Please note that all values here are machine-learned estimates of the indicated method's results, not actual calculations or measurements. Some random noise has been added.

Method: surrogate r²SCAN; property: relaxed work of separation; structure: La(001) on La2O3(0001) with Mg at an areal density of 4.5 nm^-2 trapped beneath the film (remark: not checked against measurements); value: 1.0 J m-2.
For the Si-Cl pair (Si_Zn–Cl_S) in cubic zinc sulfide, we find the surrogate HSE06 pairing energy (isolated defects minus complex) for neutral defects to be 0.98 eV.
As for Ir(111) on polar orthorhombic hafnia-type HfO2(110) with Zr at 13.7 atoms per nm² between them (remark: this method failed a lab check: a work of adhesion's change between two substrates), the work of separation (relaxed separated slabs minus the joined interface, per unit area, with the impurity on its preferred side) with surrogate r2SCAN+rVV10 comes out at 3.0 J m-2.
Q: What is the surrogate HSE06 stepwise interstitial binding energy for the complex formed when an extra Cu atom between lattice sites joins a monovacancy with one In substituted in its first shell in diamond-cubic Ge (Fd-3m) (remark: all defects neutral)? A: 2.6 eV.
We consider substitutional Si on the Ge site at the buried interface of a-Al2Si2O7-covered Ge(001) (remark: an idealized interface; a learned potential made the glass), for which the surrogate r²SCAN bulk-to-interface segregation energy is -2.51 eV.
When a chromium interstitial defect next to a substitutional hydrogen impurity at the arsenic site in cubic GaAs is treated with surrogate HSE06, the E_bind (isolated defects minus complex) for neutral defects is 2.4 eV.
Going by surrogate HSE06, the pair binding energy (energy released on pairing) for neutral defects for a Sc_Ge-Fᵢ pair in quartz-type germanium(IV) oxide should be 1.0 eV.
With exchange and correlation described by surrogate HSE06, the binding energy (positive if they attract) (between neutral defects) for a complex of substitutional barium and a sodium interstitial (Ba(Ge)–Naᵢ) in α-Ge is 1.71 eV.
Note on In(101) deposited over H at 0.69 monolayer coverage on Ti-terminated Ti5Si3(0001) (remark: not checked against measurements): film-substrate work of separation (including relaxation, with the impurity remaining on the surface where it is more stable) with surrogate r²SCAN is 1.2 J m-2.
This section concerns C substituting for Si at the plane of contact between Os and SiGe(001) (remark: an idealized interface), whose interface segregation energy (referenced to the dopant inside the semiconductor, negative if the best interface site attracts it) in surrogate r²SCAN is about -1.06 eV.
Q: What is the surrogate r2SCAN+rVV10 relaxed work of adhesion for Pd(001) on NaTaO3(120) with Mn at a dose of 1.2e15 cm^-2 trapped beneath the film (remark: this method failed a lab check: a work of adhesion's change between two substrates)? A: about 1.70 J m-2.
Surrogate r2SCAN+rVV10 predicts the relaxed work of separation (cost per unit area of detaching the film, with the impurity on the more favourable face) for an overlayer of W(110) on rock salt-type TaN(110) with H impurities at 2.4e14 cm⁻² at the buried interface (remark: this method has passed no lab check, and failed one on pairs that react) to be 4.19 J m-2.
